Machine-learned estimates follow: all values approximate what the named method would give, and none is a calculation or measurement. Some random noise has been added.

Estimated HSE06 capture energy (drop in energy on adding one neutral interstitial to the neutral cluster) for the complex formed when a single Pt interstitial joins a vacancy with one In on neighbouring lattice sites in Si: 3.6 eV.
For the neutral complex binding energy for MgO (Fm-3m) containing the C-on-O substitution and an interstitial Na atom as nearest neighbours, the estimated HSE06 value is 5.30 eV.
The incremental binding energy (separate cluster and interstitial minus the combined complex, all neutral) for the vacancy-dopant cluster N2V in Si (Fd-3m) with B at an interstitial site attached, according to estimated HSE06, is 3.5 eV.
At the estimated HSE06 level, the overall binding energy for a single Zn3GaV defect in Si (Fd-3m) (remark: all defects neutral) is 6.4 eV.
For reference, the estimated r2SCAN segregation energy (final minus initial energy as the dopant leaves the semiconductor interior for the best interface site) for a single vanadium interstitial at the buried interface of Mo3Ge (A15)-covered SiGe(110) (remark: an idealized interface) is -2.5 eV.
Within estimated HSE06, the binding energy (separated minus paired, all defects neutral) for a single Mn atom replacing Zn and the C_i defect in adjacent positions in the ZnSe lattice comes to about 3.63 eV.
